1. Ca5Al2 [Ibam]: ML-DFT-HSE06 predicted band gap 0.10 eV
2. ScRuSn [No. 189]: ML-DFT-HSE06 predicted band gap 0.00 eV
3. Rb₄CdCl₆ [No. 167]: ML-DFT-HSE06 predicted band gap 5.42 eV
4. Rb₂TlScF₆ [No. 148]: ML-DFT-HSE06 predicted band gap 6.13 eV
5. FrAsH₂ [No. 59]: ML-DFT-HSE06 predicted band gap 2.17 eV
6. MgAlIrS₄ [No. 74]: ML-DFT-HSE06 predicted band gap 2.42 eV
7. Rb₂NaAs [No. 63]: ML-DFT-HSE06 predicted band gap 0.80 eV
8. Sr₃Cu₂OsO₉ [No. 164]: ML-DFT-HSE06 predicted band gap 0.55 eV
9. Ra₂Mn₃O₆(O₂) [No. 121]: ML-DFT-HSE06 predicted band gap 3.06 eV
10. RbLiZrAl₂Cd₂F₁₆ [No. 81]: ML-DFT-HSE06 predicted band gap 7.69 eV
11. CaGa2F11 [Ibam]: ML-DFT-HSE06 predicted band gap 1.93 eV
12. Cu₃VTe₃S [No. 160]: ML-DFT-HSE06 predicted band gap 1.09 eV